ML-r2SCAN+rVV10 with HSE06 band edges predicts that P2_1/c NdS2(010)/Pa-3 MgSe2(100) (remark: 4f levels left out) has a valence offset (film less substrate) of 0.3 eV.
ML-r2SCAN+rVV10 with HSE06 band edges predicts that I4/mmm Sm2O2Te(102)/P4/nmm SrHCl(001) (remark: 4f levels left out) has a valence offset (film less substrate) of 2.9 eV.